ML-r²SCAN gives Pt$_3$Sn$_4$ [C2/m] a plasma frequency of 5.2 eV.
ML-r²SCAN gives HfIn$_2$Pd$_{15}$ [Pmn2$_1$] a plasma frequency of 3.4 eV.
ML-r²SCAN gives Ge$_4$AuB$_2$S [P$\bar{6}$m2] a plasma frequency of 4.2 eV.
ML-r²SCAN gives Sc$_2$Ti$_4$Si$_3$C$_3$ [Cmmm] a plasma frequency of 2.9 eV.
ML-r²SCAN gives SrCa$_2$Al$_2$Ge$_2$ [Immm] a plasma frequency of 2.6 eV.
ML-r²SCAN predicts that Y4Pd12Zn [Im-3m] has a plasma frequency of 3.4 eV.
ML-r²SCAN predicts that Be$_9$In$_8$PdPt [Amm2] has a plasma frequency of 5.2 eV.
ML-r²SCAN gives Ni$_6$Cu$_2$Al [P4$_2$/mnm] a plasma frequency of 4.1 eV.
ML-r²SCAN predicts that Sr$_2$Mg$_5$Sc$_3$FeCu$_4$Rh [I$\bar{4}$] has a plasma frequency of 2.4 eV.
ML-r²SCAN predicts that CuAu$_2$Al$_2$ [Pmmn] has a plasma frequency of 6.7 eV.
ML-r²SCAN predicts that Be5SnAsP3 [Imm2] has a plasma frequency of 2.2 eV.
ML-r²SCAN predicts that La$_6$Mn$_2$AgPt$_3$Au$_9$ [P6$_3$/mmc] has a plasma frequency of 2.6 eV.
ML-r²SCAN predicts that SrIr$_2$Fe [Pmma] has a plasma frequency of 3.0 eV.
ML-r²SCAN gives Ti$_3$VAl$_2$ [P6$_3$/mmc] a plasma frequency of 2.0 eV.
ML-r²SCAN predicts that Ti$_3$Cu$_3$Pt$_2$Au$_2$ [Pm$\bar{3}$] has a plasma frequency of 2.4 eV.
ML-r²SCAN predicts that Ca$_4$AlZnGa$_8$Au$_3$ [C2] has a plasma frequency of 4.2 eV.
ML-r²SCAN gives ScPdAu$_2$ [I4/mmm] a plasma frequency of 4.8 eV.
ML-r²SCAN predicts that Mg$_{11}$Rh$_4$Al$_9$ [Cmmm] has a plasma frequency of 4.0 eV.
ML-r²SCAN predicts that Ba$_8$Sr$_3$Pt$_{24}$S$_2$F$_2$ [P6/mmm] has a plasma frequency of 2.3 eV.
ML-r2SCAN+rVV10 predicts that SrPt$_2$Bi$_4$ [P4$_2$/mnm] has a plasma frequency of 3.4 eV.
ML-r²SCAN gives Co$_4$Ni [P2$_1$/m] a plasma frequency of 6.7 eV.
ML-r²SCAN gives Al$_8$Mo [I4/mmm] a plasma frequency of 5.0 eV.
ML-r²SCAN predicts that AgCo$_5$Zn [P4/mmm] has a plasma frequency of 5.9 eV.
ML-r²SCAN predicts that Ca$_8$Ir$_4$Pd$_{15}$Pt$_5$ [Ibam] has a plasma frequency of 2.5 eV.